Predictions of a model fitted to DFT:

ML-DFT-r2SCAN run on CaMg7Se8 in C2 finished: high-frequency dielectric constant ε∞ (r2SCAN) = 4.31
ML-DFT-r2SCAN run on interface between Sb3Cr and a-Al2O3 (remark: a learned potential made the glass) finished: unrelaxed work of separation = 0.25 J m⁻²
ML-DFT-r2SCAN run on Mn3Ti on amorphous SiO2 (remark: a learned potential made the glass; this method failed a lab check) finished: metal gate effective work function = 3.94 eV
ML-DFT-HSE06 run on TlTmSe2 in R-3m, (0001) surface, from the bulk band edges (remark: 4f levels left out) finished: IP = 3.67 eV